orthorhombic H₁₅C₁₁Br₂NO₃ in I2₁2₁2₁ was studied in ML-DFT (r2SCAN), where its static dielectric constant ε0 equals 3.92.